A fitted model's guesses for possibly hypothetical materials

## CsYO2 [R-3m]
ML-r²SCAN+rVV10 results
effective mass of electrons: 0.53 m_0

## monoclinic Tb2AlAgGe4Se12 [C2/c]
ML-r²SCAN results
effective mass of electrons: 0.85 m_0

## SrCaThTe4 [P2/m]
ML-r²SCAN results
effective mass of electrons: 0.54 m_0

## trigonal Sr3SiNi6IrO14 [P3]
ML-r²SCAN results
effective mass of electrons: 7.8 m_0

## BaY2Hf4Se12 [P-31m]
ML-r²SCAN+rVV10 results
effective mass of electrons: 0.76 m_0

## triclinic Ta3Al3Ga2Sb2W3O27 [P-1]
ML-HSE06 with spin-orbit coupling where it matters, over all directions results
effective mass of electrons: 2.8 m_0

## orthorhombic Be2MnO3 (beryllium manganese oxide) [Amm2]
ML-r²SCAN+U results
effective mass of electrons: 0.52 m_0

## orthorhombic LiMnPaS4 (lithium manganese protactinium sulfide) [Imma]
ML-r²SCAN results
effective mass of electrons: 5.7 m_0

## tetragonal UCl4Pd [I4/m]
ML-r²SCAN+rVV10 results
effective mass of electrons: 8.0 m_0

## monoclinic Li2HgPuBr8 (lithium mercury plutonium bromide) [P2/m]
ML-r²SCAN+rVV10 results
effective mass of electrons: 13.0 m_0

## Fr2HgCdF6 [Fm-3m]
ML-r²SCAN results
effective mass of electrons: 0.40 m_0

## orthorhombic CaTaO2N [Pna2_1]
ML-r²SCAN results
effective mass of electrons: 0.74 m_0

## hexagonal CsCd8Sn7Sb7As8 [P-6]
ML-r²SCAN+rVV10 results
effective mass of electrons: 0.083 m_0

## Ra4Ti5CoSi2O16 [C2/c]
ML-r²SCAN+U results
effective mass of electrons: 6.3 m_0

## triclinic Ag14Mn2Se9 (silver manganese selenide) [P-1]
ML-r²SCAN+rVV10 results
effective mass of electrons: 0.136 m_0

## Pb2HgO2(WO4) [P-1]
ML-r²SCAN+rVV10 results
effective mass of electrons: 1.18 m_0

## SrMg3Cu2F12 [P-1]
ML-r²SCAN+U results
effective mass of electrons: 35 m_0

## triclinic C12H24Hf6O6S4 [P-1]
ML-r²SCAN+rVV10 results
effective mass of electrons: 5.2 m_0

## BaCaCuF6 [P-31c]
ML-r²SCAN results
effective mass of electrons: 48 m_0

## monoclinic LaNaP4O12 [P2_1/c]
ML-r²SCAN results
effective mass of electrons: 20.2 m_0

## Sr2Al2O5 [Ima2]
ML-r²SCAN results
effective mass of electrons: 0.47 m_0

## hexagonal Sr3Te2O9 [P6_3/mmc]
ML-r²SCAN results
effective mass of electrons: 0.49 m_0

## SrZr4N6 [Cmcm]
ML-r²SCAN results
effective mass of electrons: 0.77 m_0

## hexagonal Ba6Ca3Si2P3 [P6_3]
ML-r²SCAN results
effective mass of electrons: 0.89 m_0